According to ML-r²SCAN, AsRuB (space group P-62m) has a Fermi velocity vF (rms) of 4.01 ×10⁵ m/s.
According to ML-r²SCAN, RhNi2Mn12Hf15 (space group Cmmm) has a Fermi velocity vF (rms) of 2.15 ×10⁵ m/s.
According to ML-r²SCAN, Zr5TaSi4 (space group P4/m) has a Fermi velocity vF (rms) of 3.68 ×10⁵ m/s.
According to ML-r²SCAN, Ni5Rh6Co (space group Immm) has a Fermi velocity vF (rms) of 3.83 ×10⁵ m/s.
According to ML-r²SCAN, CuCoAuS4 (space group Imma) has a Fermi velocity vF (rms) of 2.73 ×10⁵ m/s.
At the ML-r²SCAN level, CoZr2Si (space group Amm2) shows a Fermi velocity vF (rms) of 2.25 ×10⁵ m/s.
According to ML-r²SCAN, Ra2MgMn2P3 (space group P63/mmc) has a Fermi velocity vF (rms) of 3.11 ×10⁵ m/s.
According to ML-r²SCAN, ZrAl5 (space group P-1) has a Fermi velocity vF (rms) of 6.26 ×10⁵ m/s.
According to ML-r²SCAN, Nb2V14Cr7S29 (space group C2/m) has a Fermi velocity vF (rms) of 1.15 ×10⁵ m/s.
According to ML-r²SCAN, CoRh3Al6 (space group P3m1) has a Fermi velocity vF (rms) of 5.06 ×10⁵ m/s.
According to ML-r²SCAN, Ta2HfP (space group Cmcm) has a Fermi velocity vF (rms) of 5.11 ×10⁵ m/s.
According to ML-r²SCAN, Sc13Cu2 (space group P2/c) has a Fermi velocity vF (rms) of 1.33 ×10⁵ m/s.
According to ML-r²SCAN, Er4MgIn7Si10Au2 (space group Cmmm) has a Fermi velocity vF (rms) of 6.48 ×10⁵ m/s.
At the ML-r²SCAN level, Sn18Co16ZnSc5Ba3 (space group P63/mmc) shows a Fermi velocity vF (rms) of 2.35 ×10⁵ m/s.
According to ML-r²SCAN, Ir3Sn6Mn4Hf2La15 (space group Pm) has a Fermi velocity vF (rms) of 1.63 ×10⁵ m/s.
At the ML-r²SCAN level, BaSrAuTl (space group C2/m) shows a Fermi velocity vF (rms) of 3.72 ×10⁵ m/s.
According to ML-r²SCAN, Ru4FeCo5 (space group P4/mmm) has a Fermi velocity vF (rms) of 3.80 ×10⁵ m/s.
At the ML-r²SCAN level, InPt2Zn3 (space group P21/m) shows a Fermi velocity vF (rms) of 8.5 ×10⁵ m/s.
According to ML-r²SCAN, MnAs4 (space group C2/m) has a Fermi velocity vF (rms) of 4.44 ×10⁵ m/s.
At the ML-r²SCAN level, InCu2Pt2PdZr3 (space group Amm2) shows a Fermi velocity vF (rms) of 3.47 ×10⁵ m/s.
According to ML-r²SCAN, Al4BiGa3La2 (space group P-4m2) has a Fermi velocity vF (rms) of 6.14 ×10⁵ m/s.
At the ML-r2SCAN+rVV10 level, SnCuP (space group P3m1) shows a Fermi velocity vF (rms) of 8.7 ×10⁵ m/s.
At the ML-r²SCAN level, Cu12InZn9Mg2 (space group Pmma) shows a Fermi velocity vF (rms) of 10.7 ×10⁵ m/s.
According to ML-r²SCAN, MgTi2Zr (space group P4/mmm) has a Fermi velocity vF (rms) of 2.39 ×10⁵ m/s.